A fitted model's guesses for real and hypothetical materials

Q: What does ML-r2SCAN with HSE06 band edges give for the interface between Zr$_{2}$Ga and Si (110) (remark: this method failed a lab check)?
A: The electron barrier height is 0.31 eV.

Task: estimate the ML-r2SCAN+rVV10 with HSE06 band edges result for Fd-3m Si(110) on P42/mbc SeO2(100).
Answer: valence band offset ΔE$_{v}$ (positive if lower in the substrate) 2.45 eV

Task: estimate the ML-r2SCANh result for monoclinic ZnSnAsP (Cc).
Answer: predicted bandgap energy 1.30 eV

Q: What does ML-HSE06 with spin–orbit coupling give for In0.3125Ga0.6875As/Cd0.125Mg0.875S on GaAs(110) (remark: this method failed a lab check)?
A: The conduction band offset ΔE$_{c}$ (positive if lower in the first layer) is 0.62 eV.